Estimates, from a fitted model

# ML-estimated highest zone-centre phonon frequency [cm^-1]
In2SiAs: 364
CaCsF₆K₂: 407
Cd₃CoO₁₃Sc₂Te₂: 741
CrCuO₆Sn₂: 741
Br₃HgK: 203
KBr₀.₁₁F₀.₈₉: 226
LiBrF6 (R-3): 628
HfSiTe₄: 371
N₂O₅SeTl₂: 1216
Si₃Bi₃Se₁₀.₂₅S₀.₂₅: 544
EuNbS₄: 416
CaCuO₃: 677
BrNb₂O₁₄P₄Pr: 1248
GaAs₀.₁₄P₀.₈₆: 380
Si₀.₉₄₈Ga₀.₀₀₆₄Al₀.₀₅₇₆O₂H₀.₀₁₈: 1244
GeSb₃.₂Bi₀.₈Te₇: 166